Q: What does an ML model of a dielectric-dependent hybrid+SOC give for the junction between LaAl0.75Sc0.25O3 and LaSc0.75Y0.25O3, coherently strained to (001)-oriented SrSn0.75Ti0.25O3 (remark: this method failed a lab check)?
A: The valence band step from LaSc0.75Y0.25O3 to LaAl0.75Sc0.25O3 is 0.03 eV.

Task: estimate the ML model of a dielectric-dependent hybrid+SOC result for the junction between β-In0.25Ga1.75O3 and β-Al0.5In0.5GaO3, coherently strained to (001)-oriented β-Al0.5In0.25Ga1.25O3 (remark: this method failed a lab check).
Answer: valence band step from β-Al0.5In0.5GaO3 to β-In0.25Ga1.75O3 -0.21 eV

Q: What does an ML model of a dielectric-dependent hybrid+SOC give for the junction between β-Al0.5In0.5GaO3 and β-Ga2O3, coherently strained to (001)-oriented β-Al0.5Ga1.5O3 (remark: this method failed a lab check)?
A: The valence band step from β-Ga2O3 to β-Al0.5In0.5GaO3 is 0.28 eV.

Task: estimate the ML model of a dielectric-dependent hybrid+SOC result for the junction between CaHfO3 and La0.5Y0.5Ga0.25Sc0.75O3, coherently strained to (001)-oriented LaAl0.75In0.25O3 (remark: this method failed a lab check).
Answer: valence band step from La0.5Y0.5Ga0.25Sc0.75O3 to CaHfO3 -0.44 eV

Task: estimate the ML model of a dielectric-dependent hybrid+SOC result for the junction between β-Ga2O3 and β-Al0.25In0.5Ga1.25O3, coherently strained to (010)-oriented β-Al0.75In0.5Ga0.75O3 (remark: this method failed a lab check).
Answer: valence band step from β-Al0.25In0.5Ga1.25O3 to β-Ga2O3 -0.09 eV

Task: estimate the ML model of a dielectric-dependent hybrid+SOC result for La0.5Bi0.5ScO3/BaTiO3 on SrTiO3(001) (remark: this method failed a lab check).
Answer: valence band step from BaTiO3 to La0.5Bi0.5ScO3 0.85 eV

Task: estimate the ML model of a dielectric-dependent hybrid+SOC result for the junction between Ba0.5Sr0.5TiO3 and KTa0.25Nb0.75O3, coherently strained to (001)-oriented Ba0.5Pb0.5Zr0.5Ge0.5O3 (remark: this method failed a lab check).
Answer: valence band step from KTa0.25Nb0.75O3 to Ba0.5Sr0.5TiO3 0.20 eV

Q: What does an ML model of a dielectric-dependent hybrid+SOC give for the junction between KTaO3 and SrZr0.75Hf0.25O3, coherently strained to (001)-oriented Ca0.5Pb0.5Zr0.5Sn0.5O3 (remark: this method failed a lab check)?
A: The valence band step from SrZr0.75Hf0.25O3 to KTaO3 is 0.41 eV.

Q: What does an ML model of a dielectric-dependent hybrid+SOC give for the junction between LaAlO3 and KNbO3, coherently strained to (001)-oriented GdScO3 (remark: this method failed a lab check)?
A: The valence band step from KNbO3 to LaAlO3 is 0.02 eV.

Task: estimate the ML model of a dielectric-dependent hybrid+SOC result for YLuO3/LaScO3 on BaSn0.5Ge0.5O3(001) (remark: this method failed a lab check).
Answer: valence band step from LaScO3 to YLuO3 0.36 eV

Task: estimate the ML model of a dielectric-dependent hybrid+SOC result for the junction between β-Al1.25In0.5Ga0.25O3 and β-Al1.25In0.25Ga0.5O3, coherently strained to (−201)-oriented β-Ga2O3 (remark: this method failed a lab check).
Answer: valence band step from β-Al1.25In0.25Ga0.5O3 to β-Al1.25In0.5Ga0.25O3 0.24 eV

Q: What does an ML model of a dielectric-dependent hybrid+SOC give for the junction between K0.5Ag0.5TaO3 and LaScO3, coherently strained to (001)-oriented Ca0.5Pb0.5SnO3 (remark: this method failed a lab check)?
A: The valence band step from LaScO3 to K0.5Ag0.5TaO3 is 0.22 eV.

Task: estimate the ML model of a dielectric-dependent hybrid+SOC result for the junction between β-Al1.25Ga0.75O3 and β-Al0.5Ga1.5O3, coherently strained to (010)-oriented β-AlGaO3 (remark: this method failed a lab check).
Answer: valence band step from β-Al0.5Ga1.5O3 to β-Al1.25Ga0.75O3 -0.15 eV

Q: What does an ML model of a dielectric-dependent hybrid+SOC give for the junction between β-Al1.5In0.5O3 and β-Al0.5Ga1.5O3, coherently strained to (010)-oriented β-Al0.75Ga1.25O3 (remark: this method failed a lab check)?
A: The valence band step from β-Al0.5Ga1.5O3 to β-Al1.5In0.5O3 is -0.28 eV.

Task: estimate the ML model of a dielectric-dependent hybrid+SOC result for the junction between BaSnO3 and BaHf0.5Sn0.5O3, coherently strained to (001)-oriented La0.5Bi0.5InO3 (remark: this method failed a lab check).
Answer: valence band step from BaHf0.5Sn0.5O3 to BaSnO3 -0.05 eV

Q: What does an ML model of a dielectric-dependent hybrid+SOC give for the junction between β-Al1.5In0.5O3 and β-In0.25Ga1.75O3, coherently strained to (010)-oriented β-Al0.5In0.5GaO3 (remark: this method failed a lab check)?
A: The valence band step from β-In0.25Ga1.75O3 to β-Al1.5In0.5O3 is -0.22 eV.

Q: What does an ML model of a dielectric-dependent hybrid+SOC give for the junction between LaGa0.75Sc0.25O3 and AgNbO3, coherently strained to (001)-oriented SrHf0.25Ti0.75O3 (remark: this method failed a lab check)?
A: The valence band step from AgNbO3 to LaGa0.75Sc0.25O3 is -0.94 eV.

Q: What does an ML model of a dielectric-dependent hybrid+SOC give for the junction between KTa0.25Nb0.75O3 and Ba0.5Pb0.5SnO3, coherently strained to (001)-oriented CaHfO3 (remark: this method failed a lab check)?
A: The valence band step from Ba0.5Pb0.5SnO3 to KTa0.25Nb0.75O3 is -0.04 eV.

Q: What does an ML model of a dielectric-dependent hybrid+SOC give for the junction between BaSnO3 and Ba0.5Pb0.5HfO3, coherently strained to (001)-oriented PrScO3 (remark: this method failed a lab check)?
A: The valence band step from Ba0.5Pb0.5HfO3 to BaSnO3 is -1.14 eV.

Task: estimate the ML model of a dielectric-dependent hybrid+SOC result for the junction between AgSbO3 and LaScO3, coherently strained to (001)-oriented KTaO3 (remark: this method failed a lab check).
Answer: valence band step from LaScO3 to AgSbO3 0.58 eV

Task: estimate the ML model of a dielectric-dependent hybrid+SOC result for the junction between BaSnO3 and Ba0.5Pb0.5SnO3, coherently strained to (001)-oriented PbHfO3 (remark: this method failed a lab check).
Answer: valence band step from Ba0.5Pb0.5SnO3 to BaSnO3 -0.40 eV

Task: estimate the ML model of a dielectric-dependent hybrid+SOC result for the junction between YScO3 and SrZrO3, coherently strained to (001)-oriented SrZr0.75Ge0.25O3 (remark: this method failed a lab check).
Answer: valence band step from SrZrO3 to YScO3 0.62 eV

Task: estimate the ML model of a dielectric-dependent hybrid+SOC result for the junction between β-Al0.75In0.5Ga0.75O3 and β-Ga2O3, coherently strained to (010)-oriented β-AlIn0.5Ga0.5O3 (remark: this method failed a lab check).
Answer: valence band step from β-Ga2O3 to β-Al0.75In0.5Ga0.75O3 0.00 eV

Task: estimate the ML model of a dielectric-dependent hybrid+SOC result for the junction between KNbO3 and BaSnO3, coherently strained to (001)-oriented BaHf0.25Sn0.75O3 (remark: this method failed a lab check).
Answer: valence band step from BaSnO3 to KNbO3 0.66 eV